| Crystal | Symmetry | Functional | Result |
|---|---|---|---|
| AgSbOS | Pbcm | ML-DFT-r2SCAN | spacing of the two lowest CBs 0.05 eV |
| C16H12N2O3 | P-1 | ML-r²SCAN + SOC | band gap E_g including spin-orbit coupling (r2SCAN) 2.40 eV |